Machine-learning estimates, not calculations

Calculations on a tetragonal Hf3Te2 (001)/hexagonal MnAs (10-11) junction with ML-estimated r2SCAN+rVV10 yield a W_sep of 0.6 J m⁻². Calculations on a cubic Na (100)/orthorhombic PtSi (011) junction with ML-estimated r2SCAN+rVV10 yield a W_sep of 1.6 J m⁻². With ML-estimated r2SCAN+rVV10, we obtain for I4/mmm Pt2Si(101) on Pmn21 Cu2ZnSiS4(010) (remark: this method failed a lab check: work of separation) a W_sep of 1.1 J m⁻². With ML-estimated r2SCAN+rVV10, we obtain for a tetragonal NbAs (001)/cubic ScS (100) junction a W_sep of 2.2 J m⁻².